Estimated by a model fitted to DFT

According to ML-estimated HSE06, P in place of one Si atom paired with a Fe interstitial in 3C-SiC (remark: shallow levels aren't counted) has a transition level above valence band (+2/+1) of 1.43 eV. At the ML-estimated HSE06 level, Se on O's site next to Y on Hf's site in HfO2 [Pca21] (remark: shallow levels aren't counted) shows a E(-1/-2) − E_VBM of 5.88 eV. According to surrogate HSE06, Sc on Al's site next to a vacancy of Al in alpha-Al2O3 [R-3c] has a binding energy of the complex formed via Sc_Al(0) + v_Al(+1) → Sc_Al–v_Al(+1) of 0.44 eV.